Q: What does ML-r²SCAN+rVV10 give for Li8La2Sb10Pd11 (space group P63/m, no. 176)?
A: The cohesive energy is 3.89 eV/atom.

Task: estimate the ML-r2SCAN result for Zn2GdF8 (space group I4/mmm, no. 139).
Answer: cohesive energy 4.15 eV/atom